Approximate values: calculated results with some random noise added.

This section concerns Hf-site Mg (Mg_Hf) in polar orthorhombic HfO2 (#29) (remark: the host may rearrange around Mg_Hf(0)), whose metastable transition level above valence band (0/-1) in approximate HSE06 is 0.83 eV.
The approximate HSE06 result for the metastable transition level above valence band (+1/0) of Se on As's site next to Sn on Ga's site in zinc-blende GaAs (F-43m) is 1.35 eV.
Going by approximate r2SCAN, the metastable transition level above valence band (+2/+1) for N on O's site next to a vacancy of Zn in wurtzite ZnO (P63mc) (remark: N_O–v_Zn can rearrange into a lower defect) should be about -0.2 eV.
Next is O-site N (N_O) in cassiterite (SnO2), where approximate HSE06 puts the metastable transition level above valence band (+1/0) at about 0.47 eV.
If you need the metastable transition level above valence band (+5/+4) for the Hf–C complex (Hf_Zr–C_O) in monoclinic ZrO2, approximate r2SCAN gives 1.04 eV.
This section concerns Ca on Hf's site next to S on O's site in monoclinic HfO2 (P21/c) (remark: Ca_Hf–S_O(+4) may not be converged), whose metastable transition level above valence band (+5/+4) in approximate r2SCAN is -0.50 eV.
Here the metastable transition level above valence band (+1/0) for the N–Ga complex (N_O–Ga_Hf) in HfZrO4 (#7, an ordered alloy) is given by approximate r2SCAN as about 1.93 eV.
